Neural-network predictions for materials that may not exist.

ML-r2SCAN shifted to the HSE06 gap run on AuCuGa2Se4 (#82) finished: RI at 589 nm (along c) = 3.32